Predictions of a model fitted to DFT for real and hypothetical materials (not calculations):

ML-r2SCAN meta-GGA run on 98.5SiO2–1.5Li2O glass (mol%) (remark: a learned potential made the glass) finished: static dielectric constant ε0 = 3.9
ML-HSE06 hybrid DFT run on orthorhombic GeO2Rb2 (P212121, orthorhombic) finished: electronic dielectric constant = 3.1
ML-r2SCAN+rVV10 with HSE06 band edges run on Cmc21 Rb2S3(010) with a Pm-3m TbZn(110) overlayer, fit 4 (remark: this method failed a lab check; 4f levels left out) finished: Schottky barrier Φn = 0.4 eV
ML-r2SCAN+U and HSE06 run on triclinic Ba2InMo3O14Sc2 (P1, triclinic) finished: electronic dielectric constant = 4.8
ML-r2SCAN+rVV10 with HSE06 band edges run on Cd(0001)/ML MoSSe (Se side down) (remark: this method failed a lab check) finished: Schottky barrier Φn = 0.5 eV
ML-r2SCAN meta-GGA run on Li3CuRb2Zn2Ge8N16 (P1) finished: high-frequency dielectric constant ε∞ (r2SCAN) = 5.6
ML-r2SCANh run on hexagonal O7W3Zn (P63, hexagonal) finished: electronic dielectric constant = 6.6
ML-r2SCAN meta-GGA run on monoclinic As2CoMn2Rh (Pm, monoclinic) finished: predicted band gap Eg = 0.0 eV
ML-r2SCAN meta-GGA run on trigonal Au8Co8NbV7 (P-3m1, trigonal), (0001) surface plane finished: vacuum work function = 4.6 eV
ML-r2SCAN meta-GGA run on largely disordered AlY gate electrode on a-ZrO2 (remark: a learned potential made the glass; this method failed a lab check) finished: eWF = 3.5 eV
ML-DFT-LDA run on rhombohedral BeSr2Zr (R3m, rhombohedral) finished: bulk elastic modulus = 25 GPa
ML-r2SCAN+rVV10 with HSE06 band edges run on HfSiS/ML MoSSe (Se side down) (remark: this method failed a lab check) finished: Schottky barrier Φn = 1.2 eV
ML-HSE06 on a learned potential's paths run on BiZnVO5 (P21/c), V migration by the interstitial mechanism, charge: 3, path: the easiest finished: E_mig = 1.5 eV
ML-r2SCAN meta-GGA run on amorphous Co59Fe29B6Zr6 (remark: a learned potential made the glass) finished: ΔE_form = 0.0 eV atom⁻¹
ML-r2SCAN+rVV10 with HSE06 band edges run on TiAl(101) on WO3(−101) (monoclinic tungsten trioxide structure) finished: Schottky barrier Φn = -0.1 eV
ML-r2SCAN+U run on monoclinic CrF13FeGeSr2 (Cc, monoclinic) finished: shear modulus = 23 GPa